Values estimated by a neural network for real and hypothetical materials (not first-principles results):

Q: What does ML-r2SCAN, quasi-harmonic to first order give for Lu2Zn2O5 (Pna21)?
A: The mean linear thermal expansion at 300 K by r2SCAN is 5.5 10⁻⁶/K.

Q: What does ML-r2SCAN+rVV10 give for the tetragonal rubidium azide (001)/X1-La2SiO5(010) interface, fit 4 (remark: this method failed a lab check)?
A: The work of separation is 0.63 J/m².

Task: estimate the ML-r2SCAN+U result for the (-212) surface of Ni7Fe2O10 (P-1).
Answer: ionization energy 5.18 eV

Task: estimate the ML-r2SCAN result for a nickel antimonide/silicon(111) Schottky contact, with interfacial Zn.
Answer: interface energy 0.44 J/m²

Task: estimate the ML-r2SCAN+rVV10 on a learned potential's paths result for Si vacancy diffusion in Al2SiC (R-3m) (path: the easiest).
Answer: migration barrier 0.78 eV

Task: estimate the ML-r2SCAN result for NbCr4GeB4 (Immm).
Answer: bulk modulus 209 GPa

Q: What does ML-r2SCAN give for BaCu2BiAs (P21/m)?
A: The formation energy is -0.51 eV/atom.

Task: estimate the ML-r2SCAN+rVV10 result for Sc4SiS2 (0 2 3) (Cmcm).
Answer: work function 3.23 eV

Task: estimate the ML-r2SCAN result for Hf8TaCu3Rh3Au (Pmm2).
Answer: formation energy -0.45 eV/atom

Task: estimate the ML-r2SCAN result for the (100) surface of RbFeCrS3 (P21/m).
Answer: work function 2.17 eV

Task: estimate the ML-r2SCAN+rVV10 with HSE06 band edges result for the magnesium silicon nitride (100) (β-NaFeO2 type)/zinc(0001) interface.
Answer: electron barrier 3.12 eV

Q: What does ML-r2SCAN+rVV10 give for a (01-12)-oriented surface of AgBO2 (silver metaborate) (R-3m)?
A: The surface energy is 0.49 J/m2.